Learned estimates of DFT results (not calculations).

With ML-HSE06 on a learned potential's paths, we obtain for barium vacancy (Vac_Ba) diffusion in Y₂BaO₄ (Pnma, #62) (ion charge: 2, path: the easiest) a migration energy barrier of 0.66 eV.
With ML-r2SCAN+rVV10, we obtain for amorphous Si77Ge19Al4 oxide (remark: a learned potential made the glass) a gravimetric density of 2.52 g/cc.
Calculations on amorphous Si73Co27 oxide with ML-r2SCAN+rVV10 (remark: a learned potential made the glass) yield a ΔE_form of -2.73 eV per atom.
With ML-r2SCAN+D3, we obtain for amorphous Ge20Sb25Se55 (remark: a learned potential made the glass) an energy of formation per atom of -0.14 eV per atom.
With ML-r²SCAN, we obtain for Sr5PbO6 (C2/m) a hole effective mass of 2.91 mₑ.
Calculations on the (112̄0) face of Al₄InCuS₈ (R3m, #160) with ML-r2SCAN+rVV10 yield a surface formation energy of 0.72 J m-2.
Calculations on InMg₄Li₃ (R3̄m, #166) with ML-r²SCAN yield an ωp of 5.74 eV.
Calculations on the (101) face of ordered BeSe₀.₅S₀.₅ (I4̄2d, #122) (from the bulk band edges) with ML-r2SCAN+rVV10 yield a VBM depth below vacuum of 6.69 eV.